Within ML-r²SCAN, Pt7Zn3 (space group C2/m) is found to have an absorption of a small sphere in water (400 to 700 nm) of 14 μm²/μm³.
Within ML-r²SCAN, Nb4SnC2As (space group P4_2/mnm) is found to have an absorption of a small sphere in water (400 to 700 nm) of 14 μm²/μm³.
Within ML-r²SCAN, MgPdFe2 (space group P4/mmm) is found to have an absorption of a small sphere in water (400 to 700 nm) of 19 μm²/μm³.
Within ML-r²SCAN, Y4MgCu (space group C2/c) is found to have an absorption of a small sphere in water (400 to 700 nm) of 25 μm²/μm³.
Within ML-r2SCAN+rVV10, TaRuTe5 (space group Cmcm) is found to have an absorption of a small sphere in water (400 to 700 nm) of 12 μm²/μm³.
Within ML-r²SCAN, PPd2Ga (space group Pnma) is found to have an absorption of a small sphere in water (400 to 700 nm) of 15 μm²/μm³.
Within ML-r²SCAN, Hf3RhIr2Li3 (space group P63/mmc) is found to have an absorption of a small sphere in water (400 to 700 nm) of 16 μm²/μm³.
Within ML-r²SCAN, Sc8Cu2Sn (space group Imm2) is found to have an absorption of a small sphere in water (400 to 700 nm) of 19 μm²/μm³.